Neural-network predictions for known or invented materials:

formula, theory, remark, work of separation [J/m^2]
CuAl(001) [C2/m]/HfO2(101) [P4_2/nmc] interface, ML-r2SCAN+rVV10, this method failed a lab check, 1.33